Rough figures, taken from calculations and perturbed at random

Formula  Symmetry  Case  Functional  Remark  Result
ZrO2  P21/c  migration of interstitial Al, monoclinic, charge +3  approximate r2SCAN  -  hopping barrier for long-range diffusion (within the (1 0 0) plane) 1.71 eV
HfO2  -  C interstitial with charge -2, polar orthorhombic  approximate r2SCAN  -  activation energy for migration (along [0 0 1]) 1.19 eV
4H-SiC  -  Mg occupying one Si site directly beside the Si-on-C substitution  approximate HSE06  Mg_Si–Si_C(+4) may not be converged  defect-pair binding energy for Mg_Si(+1) + Si_C(+1) + 2 h⁺ → Mg_Si–Si_C(+4) 4.68 eV
wurtzite AlN  P63mc  Ge on Al's site next to Hf on Al's site  approximate HSE06  -  neutral complex dissociation energy 1.32 eV
wurtzite GaN  -  B_Ga substitution next to a C_N substitution  approximate HSE06  B_Ga–C_N(+3) has rearranged away from the named sites  ε(+3/0) referenced to the valence band edge 0.27 eV
TiO2  P42/mnm  Ga migration by the interstitial mechanism, rutile, charge +3  approximate HSE06  -  migration barrier (along [0 0 1]) 0.35 eV
beta-Ga2O3  C2/m  1NN complex of a single Li atom replacing Ga with an interstitial Li atom  approximate HSE06  the host may rearrange around Li_Ga–Li_i(+2)  thermodynamic charge transition level (+2/+1) from the valence band 1.01 eV
2H-WSe2  -  nearest-neighbor pair of a missing tungsten atom and a vacant tungsten site  approximate HSE06  -  defect-pair binding energy for v_W(0) + v_W(0) → v_W–v_W(0) 2.65 eV
CaF2  Fm-3m  +2 state of interstitially diffusing Sn, fluorite-type  approximate HSE06  r2SCAN's barrier changed by -0.37 eV from the smaller supercell to the larger, so it may not be converged in the cell's size  long-range migration barrier (in all three dimensions) 2.73 eV
2H-MoS2  -  single N atom replacing S as a nearest neighbour of the N-on-S substitution  approximate HSE06  N_S–N_S(-2) has its parts in two layers  thermodynamic 0/-2 level above the valence band 0.15 eV
α-quartz SiO2  -  Si monovacancy immediately neighbouring the Li_i defect  approximate HSE06  the atom fills the vacancy; v_Si–Li_i(-3) may not be converged  energy of the -2/-3 transition above the valence band top 4.71 eV
rock-salt MgO  -  vacancy on the O sublattice directly beside a vacant O site  approximate HSE06  -  +4/+3 charge-state transition energy above the VBM 1.05 eV